Cu2In2SeS3 in C2, Sn on In's site, in the growth that favours it most | ML-r²SCAN with HSE06 band edges (remark: further charges may be stable) | formation energy with Fermi level in mid gap: 0.29 eV
Gd7LuMo12O48 in No. 8, Lu vacancy (V_{Lu}), in the growth that favours it most | ML-r²SCAN with HSE06 band edges (remark: further charges may be stable) | formation energy with Fermi level in mid gap: 4.57 eV
CaSiO3 in P21/c, interstitial H | an ML model of the study of a defect (r²SCAN, against HSE06's band edges) (remark: further charges may be stable) | defect's formation energy in mid-gap, under the growth that favours it: 1.08 eV
Ag2HgSiTe3Se in Cm, Te vacancy, in the growth that favours it most | ML-r²SCAN+rVV10 with HSE06 band edges (remark: further charges may be stable) | formation energy with Fermi level in mid gap: 1.46 eV
Li3BS3 in No. 62, Gd incorporated on the Li sublattice (Gd_{Li}), in the growth that favours it most | ML-r²SCAN with HSE06 band edges (remark: further charges may be stable) | formation energy with Fermi level in mid gap: 2.61 eV
ZnBe3Se4 in No. 215, Li incorporated on the Be sublattice (Li_{Be}), in the growth that favours it most | ML-r²SCAN with HSE06 band edges (remark: further charges may be stable) | formation energy with Fermi level in mid gap: -0.30 eV
Si2BC2P in No. 36, Na interstitial (Na_{i}) | an ML model of the study of a defect (r²SCAN+rVV10, against HSE06's band edges) (remark: further charges may be stable) | defect's formation energy in mid-gap, under the growth that favours it: 4.89 eV
BaIn2As2 in No. 14, Se incorporated on the As sublattice (Se_{As}), in the growth that favours it most | ML-r²SCAN+rVV10 with HSE06 band edges (remark: further charges may be stable) | formation energy with Fermi level in mid gap: 0.96 eV
Cu2MnHfTe4 in Cm, interstitial Au | an ML model of the study of a defect (r²SCAN+rVV10, against HSE06's band edges) (remark: further charges may be stable) | defect's formation energy in mid-gap, under the growth that favours it: 1.03 eV
Ag2ZnSiTe4 in No. 82, Ta incorporated on the Si sublattice (Ta_{Si}), in the growth that favours it most | ML-r²SCAN+rVV10 with HSE06 band edges (remark: further charges may be stable) | formation energy with Fermi level in mid gap: 1.66 eV
Bi2O2Se in No. 139, O vacancy (V_{O}), in the growth that favours it most | ML-r²SCAN with HSE06 band edges (remark: further charges may be stable) | formation energy with Fermi level in mid gap: 0.00 eV
ordered Ga0.5Al0.5P in No. 115, Al-on-Ga antisite (Al_{Ga}), in the growth that favours it most | ML-r²SCAN+rVV10 with HSE06 band edges (remark: further charges may be stable) | formation energy with Fermi level in mid gap: -0.01 eV
AgZnPO4 in P21/c, N on O's site, in the growth that favours it most | ML-r²SCAN with HSE06 band edges (remark: further charges may be stable) | formation energy with Fermi level in mid gap: 4.11 eV
YBiO3 in R3c, interstitial Pd | an ML model of the study of a defect (r²SCAN, against HSE06's band edges) (remark: further charges may be stable) | defect's formation energy in mid-gap, under the growth that favours it: 2.62 eV
Y3Sc5O12 in No. 230, H interstitial (H_{i}) | an ML model of the study of a defect (r²SCAN, against HSE06's band edges, with one trapped carrier's self-interaction removed) (remark: further charges may be stable) | defect's formation energy in mid-gap, under the growth that favours it: 0.74 eV
BiSbO3 in P2/m, Pb on Bi's site, in the growth that favours it most | ML-r²SCAN+rVV10 with HSE06 band edges (remark: further charges may be stable) | formation energy with Fermi level in mid gap: 0.42 eV
ZnBe4Te5 in No. 160, H interstitial (H_{i}) | an ML model of the study of a defect (r²SCAN, against HSE06's band edges) (remark: further charges may be stable) | defect's formation energy in mid-gap, under the growth that favours it: 1.45 eV
alpha-CaSiN2, N interstitial (N_{i}), in the growth that favours it most | ML-r²SCAN with HSE06 band edges (remark: further charges may be stable) | formation energy with Fermi level in mid gap: 2.95 eV
BaPbF6 in No. 148, S incorporated on the F sublattice (S_{F}), in the growth that favours it most | ML-r²SCAN with HSE06 band edges (remark: further charges may be stable) | formation energy with Fermi level in mid gap: 5.89 eV
Ba2MgAs2 in No. 36, Zn incorporated on the As sublattice (Zn_{As}), in the growth that favours it most | ML-r²SCAN+rVV10 with HSE06 band edges (remark: further charges may be stable) | formation energy with Fermi level in mid gap: 1.55 eV
ordered Ga0.25Al1.75O3 in No. 148, Na incorporated on the Ga sublattice (Na_{Ga}) | an ML model of the study of a defect (r²SCAN, against HSE06's band edges, with one trapped carrier's self-interaction removed) (remark: further charges may be stable) | defect's formation energy in mid-gap, under the growth that favours it: 0.89 eV
K4Cr2O7 in C2, H on O's site, in the growth that favours it most | ML-r²SCAN with HSE06 band edges (remark: further charges may be stable) | formation energy with Fermi level in mid gap: 1.02 eV
NaPr(SeO4)2 in P-1, Se on Pr's site, in the growth that favours it most | ML-r²SCAN with HSE06 band edges (remark: further charges may be stable) | formation energy with Fermi level in mid gap: 1.87 eV
Sc2GeO5 in No. 15, Sb incorporated on the Ge sublattice (Sb_{Ge}) | an ML model of the study of a defect (r²SCAN, against HSE06's band edges) (remark: further charges may be stable) | defect's formation energy in mid-gap, under the growth that favours it: 1.01 eV